Estimates from a network trained on simulations for possibly hypothetical materials (not calculations).

| crystal | space group | case | theory | remark | formation energy at the VBM for charge state 0 [eV] |
|---|---|---|---|---|---|
| ZnTe | P63mc | Te on Zn's site, in the growth that favours it most | ML-r2SCAN with HSE06 band edges | further charges may be stable | 1.88 |
| GeMnTe | Pbca, orthorhombic | tellurium-site fluorine, Δμ at the growth limit of lowest defect ΔH_f | ML-r2SCAN with HSE06 band edges | further charges may be stable | 1.81 |